These calculated values have been blurred a little, so none is exact

We ran approximate HSE06 on the nearest-neighbour configuration of F at an interstitial site and the Ba-on-Hf substitution in monoclinic HfO2 (remark: Ba_Hf–F_i can rearrange into a lower defect) and found that its position of the -1/-3 level above the VBM is 1.8 eV.
When Hf on Al's site next to Zr on Al's site in alpha-Al2O3 (R-3c) is calculated with approximate HSE06, the position of the -1/-2 level above the VBM is 7.75 eV.
We ran approximate HSE06 on the nearest-neighbour pair of Ge on the Zr sublattice and one Sc atom in place of a host Zr atom in monoclinic ZrO2 (P21/c) and found that its E_B (neutral) is 0.88 eV.